Machine-learning estimates, not calculations

When Im-3m W(110) on I4/mmm La2O2Te(102) is calculated with ML-estimated r2SCAN+rVV10 (remark: this method failed a lab check: work of separation), the work of separation W_sep is 1.2 J/m².

We ran ML-estimated r2SCAN+rVV10 on a TiN(100)/Ag(111) stack and found that its work of separation W_sep is 1.3 J/m².

When Zr(0001) deposited on trigonal boria-structured B2O3(01−11) is calculated with ML-estimated r2SCAN+rVV10 (remark: this method failed a lab check: a work of adhesion's change between two substrates), the work of separation W_sep is 1.2 J/m².

When Al(111) on CoSi(110) (FeSi structure) is calculated with ML-estimated r2SCAN+rVV10 (remark: this method has passed no lab check, and failed one on pairs that react), the work of separation W_sep is 2.3 J/m².

When a CoGa(110)/hexagonal CdSe(11-20) stack is calculated with ML-estimated r2SCAN+rVV10 (remark: this method failed a lab check: work of separation), the work of separation W_sep is 1 J/m².

We ran ML-estimated r2SCAN+rVV10 on a Nb3Pt(110)/SrTl(110) stack and found that its work of separation W_sep is 2.5 J/m².

We ran ML-estimated r2SCAN+rVV10 on Cd(0001) on BN(0001) (layered boron nitride structure) (remark: this method failed its lab check) and found that its work of separation W_sep is 0.3 J/m².

We ran ML-estimated r2SCAN+rVV10 on a LaSn3(111)/Ge2Sb2Te5(0001) stack (remark: this method failed a lab check: work of separation) and found that its work of separation W_sep is 0.6 J/m².

We ran ML-estimated r2SCAN+rVV10 on P6/mmm YSi2(10-11) on Pnma PdSi(101) and found that its work of separation W_sep is 1.9 J/m².

We ran ML-estimated r2SCAN+rVV10 on a TiB2(0001)/LaRhO3(110) stack (remark: this method failed a lab check: work of separation) and found that its work of separation W_sep is 5 J/m².

When a Ba3V2O8(01-12)/AlP(110) stack is calculated with ML-estimated r2SCAN+rVV10, the work of separation W_sep is 1.3 J/m².

When P63/mmc AlTi4N3(0001) on Pnma IrGe(011) is calculated with ML-estimated r2SCAN+rVV10, the work of separation W_sep is 4.4 J/m².

We ran ML-estimated r2SCAN+rVV10 on a Hf5Te4(110)/CaH2(011) stack (remark: this method failed a lab check: work of separation) and found that its work of separation W_sep is 0.9 J/m².

We ran ML-estimated r2SCAN+rVV10 on a TiRe(110)/BaMg2As2(10-11) stack (remark: this method failed a lab check: work of separation) and found that its work of separation W_sep is 1.7 J/m².

We ran ML-estimated r2SCAN+rVV10 on a Li(110)/Zr9S2(101) stack and found that its work of separation W_sep is 1.7 J/m².

We ran ML-estimated r2SCAN+rVV10 on a Hf2Te(100)/NiSi(001) stack and found that its work of separation W_sep is 2.2 J/m².